ML estimates for known or invented materials

When amorphous Fe56Si44 oxide is calculated with ML-r2SCAN with HSE06's shift (remark: a learned potential made the glass; this method failed a lab check), the estimated band gap energy by the Tauc method is 4.37 eV.
We ran ML-DFT-HSE06 on Ag2MgSbS4 (I-4) and found that its estimated band gap is 0.00 eV.